Surrogate-model predictions for real and hypothetical materials

| crystal | symmetry | case | method | result |
|---|---|---|---|---|
| BaP$_2$IrOs | No. 139 | (001) surface | ML-r2SCAN | E$_{ads}$ of NH$_3$ (r2SCAN) -0.65 eV |
| IrPt8 | I4/mmm | (301) surface | ML-BEEF-vdW, on RPBE's structures | BEEF-vdW oxygen adsorption energy E$_{ads}$ 0.89 eV |
| Sm4Al10Ir8Pd | R-3m | (10-14) surface | ML-RPBE | nitrogen adsorption energy calculated with the RPBE functional -0.72 eV |
| Sr$_3$Cu$_2$IrO$_9$ | No. 164 | (10$\bar{1}$0) surface | an ML model of the study of adsorption in HSE06 (starting from r²SCAN+rVV10's structures) | energy of adsorption of HCOO from the Heyd–Scuseria–Ernzerhof (HSE06) functional -0.89 eV |
| AlSiTe5Rh3 | Fm-3m | (331) surface | ML-r2SCAN | E$_{ads}$(C) from r2SCAN 3.51 eV |
| Mg$_2$InAl | No. 123 | (001) surface | an ML model of the study of adsorption in HSE06 (starting from r²SCAN's structures) | nitrogen adsorption energy calculated with the HSE06 hybrid functional -0.29 eV |
| Ti6V7 | R-3m | (10-17) surface | an ML model of the study of adsorption in HSE06+D4 (starting from r²SCAN's structures) | E$_{ads}$ of CO (HSE06+D4) -3.88 eV |
| BaPdZn | P4/nmm | (001) surface | ML-RPBE | nitrogen adsorption energy calculated with the RPBE functional 0.42 eV |
| Ag3P4Au | R-3 | (10-11) surface | ML-RPBE | nitrogen adsorption energy calculated with the RPBE functional 1.05 eV |
| MnGe$_2$Te$_4$ | No. 166 | (0001) surface | ML-r2SCAN | E$_{ads}$ of CO (r2SCAN) -0.10 eV |
| ScPd$_3$Ga$_2$ | No. 194 | (0001) surface | an ML model of the study of adsorption in HSE06 (starting from r²SCAN's structures) | hydrogen adsorption energy calculated with the HSE06 hybrid functional -0.29 eV |
| Zr$_{36}$In$_9$Sb$_4$TePt$_6$ | No. 25 | (120) surface | ML-RPBE | OH adsorption energy (RPBE) -2.23 eV |
| Nb$_4$AuAl | No. 65 | (120) surface | an ML model of the study of adsorption in HSE06+D4 (starting from r²SCAN's structures) | E$_{ads}$ of CO (HSE06+D4) -2.94 eV |
| NaNiBi$_2$ | No. 205 | (100) surface | ML-RPBE | hydrogen adsorption energy calculated with the RPBE functional 0.21 eV |
| YRh$_4$In | No. 216 | (311) surface | ML-r2SCAN | E$_{ads}$(H) from r2SCAN -0.85 eV |
| Mn3FeSe6 | R-3 | (14-50) surface | ML-RPBE | carbon adsorption energy calculated with the RPBE functional 3.78 eV |
| Y5Pd2Al | I4/mcm | (110) surface | ML-r2SCAN | E$_{ads}$(H) from r2SCAN -1.09 eV |
| La$_3$RhGa$_2$ | No. 62 | (110) surface | an ML model of the study of adsorption in HSE06 (starting from r²SCAN's structures) | energy of adsorption of CO from the Heyd–Scuseria–Ernzerhof (HSE06) functional -2.04 eV |
| Sm$_2$CoGa$_8$ | No. 123 | (001) surface | ML-r2SCAN | E$_{ads}$(F) from r2SCAN -1.84 eV |
| In4N2F | R-3m | (0001) surface | ML-RPBE | nitrogen adsorption energy calculated with the RPBE functional 1.91 eV |
| U$_3$Co$_4$Si$_4$ | No. 71 | (013) surface | ML-RPBE | oxygen adsorption energy calculated with the RPBE functional -2.12 eV |
| Zn$_7$Al$_3$ | No. 12 | (100) surface | ML-RPBE | hydrogen adsorption energy calculated with the RPBE functional 0.44 eV |
| AgInGa$_{11}$ | No. 12 | (10$\bar{2}$) surface | ML-RPBE | hydrogen adsorption energy calculated with the RPBE functional 0.41 eV |
| NbPt$_6$Te | No. 186 | (10$\bar{1}$0) surface | ML-RPBE | nitrogen adsorption energy calculated with the RPBE functional 0.40 eV |
| Y$_2$Ir$_2$Ag | No. 71 | (130) surface | ML-r2SCAN | E$_{ads}$ of CO (r2SCAN) -2.55 eV |
| KHg | No. 2 | (1$\bar{1}$0) surface | ML-RPBE | hydrogen adsorption energy calculated with the RPBE functional 0.33 eV |
| Ni2Ga3Ge | Pnma | (101) surface | ML-RPBE | oxygen adsorption energy calculated with the RPBE functional 0.37 eV |
| Sr2Ca3Pd4 | P21/c | (010) surface | an ML model of the study of adsorption in HSE06+D4 (starting from r²SCAN's structures) | adsorption energy of sulfur from HSE06 with the D4 dispersion correction -2.68 eV |
| PrRh2Si4 | Pnma | (100) surface | ML-RPBE | CO adsorption energy (RPBE) -0.97 eV |
| Y$_3$NbO$_7$ | No. 63 | (101) surface | ML-RPBE | oxygen adsorption energy calculated with the RPBE functional 1.87 eV |
| Cu$_2$SeS$_3$ | No. 6 | (10$\bar{2}$) surface | ML-RPBE | hydrogen adsorption energy calculated with the RPBE functional -0.11 eV |
| MgSe2 | Pa-3 | (100) surface | ML-RPBE | hydrogen adsorption energy calculated with the RPBE functional 0.86 eV |